Sc3Cu11Pt6 (P21/m, monoclinic)
functional: ML-r²SCAN
modulus of rigidity: 56 GPa

Pt(111) [Fm-3m] deposited on ZnSb(100) [Pbca], coincidence cell 3
functional: ML-r2SCAN+rVV10
remark: this method failed a lab check
interface separation energy: 2.55 J m-2

Pt2Sn3/InAs(001) interface
functional: ML-r2SCAN with HSE06 band edges
remark: this method failed a lab check
Ec − EF at the interface: -0.32 eV

Ce3Sc2B (P-3m1, trigonal), (11-20) face
functional: ML-r²SCAN
electron work function: 3.00 eV

CuTe on InGaAs2(001)
functional: ML-r²SCAN
interfacial energy γ: 0.42 J m-2

Cu, cobalt dissolved at low concentration
functional: ML-r²SCAN
enthalpy of solution from the pure element: 0.53 eV

LiV3O8 (P21/m, monoclinic)
functional: ML-r2SCAN+rVV10
formation energy per atom: -2.51 eV per atom

LaLuO3/Sr0.5Pb0.5Sn0.75Ge0.25O3 heterojunction (substrate: BaTiO3(001))
functional: an ML model of a dielectric-dependent hybrid + spin-orbit coupling
remark: this method failed a lab check
VBO (first layer relative to the second layer): 0.09 eV